Estimated by a model fitted to DFT

We ran surrogate r²SCAN+rVV10 on cubic Mo3Ga(100) on cubic silver(111) and found that its work of separation is 2.79 J/m².

When P63/mmc Hf(10-11) on R3m MoS2(0001) is calculated with surrogate r²SCAN+rVV10 (remark: this method failed a lab check: work of separation), the work of separation is 2.62 J/m².

We ran surrogate r²SCAN+rVV10 on cubic gold(100) on orthorhombic magnesium niobate (100) (remark: this method failed a lab check: work of separation) and found that its work of separation is 0.75 J/m².

When cubic ScRh3(111) on tetragonal tantalum dioxide (101) is calculated with surrogate r²SCAN+rVV10, the work of separation is 3.63 J/m².

When monoclinic Ta6S(100) on cubic dititanium carbide (110) is calculated with surrogate r²SCAN+rVV10, the work of separation is 3.8 J/m².

We ran surrogate r²SCAN+rVV10 on I-42d CuAlS2(110) on F-43m BN(110) and found that its work of separation is 0.94 J/m².

When hexagonal LaZn5(0001) on trigonal ditantalum nitride (0001) is calculated with surrogate r²SCAN+rVV10, the work of separation is 4.43 J/m².

We ran surrogate r²SCAN+rVV10 on tetragonal yttrium disilicide (001) on tetragonal molybdenum disilicide (110) and found that its work of separation is 2.48 J/m².

We ran surrogate r²SCAN+rVV10 on cubic TbZn(100) on cubic LaPt2(100) and found that its work of separation is 3.18 J/m².

When C2/m Ni3Sn4(100) on Pm-3m FeCo(110) is calculated with surrogate r²SCAN+rVV10, the work of separation is 3.24 J/m².

When rhombohedral SrZrN2(10-14) on trigonal cadmium metaarsenate (10-10) is calculated with surrogate r²SCAN+rVV10, the work of separation is 1.68 J/m².

When orthorhombic indium(I) iodide (001) on orthorhombic zinc chloride (010) is calculated with surrogate r²SCAN+rVV10, the work of separation is 0.39 J/m².